Estimates, from a fitted model

For each compound: ML-estimated volume per atom [Å³]; ML-estimated formation enthalpy [eV/atom]
PuB₂Rh₂C is 12.23 -0.58
Np₀.₉₇Os₀.₀₃Se is 24.8 -1.57
K2Sc0.95Al0.05UTe4 is 34.0 -1.32
ThV₂Se₀.₅S₀.₅O₉ [#57] is 13.93 -2.52
NpSbSe₀.₀₁Te₀.₉₉ is 28.1 -1.02
Ce3PaBBr3 is 27.1 -1.42
Cl₃₀O₆Te₆U is 27.9 -0.88
TiV₀.₆Th₁.₄ is 23.7 -0.03
Sr₃Li₆PaH₁₇ is 10.38 -0.53
ThV₂MnO₉ is 13.56 -2.71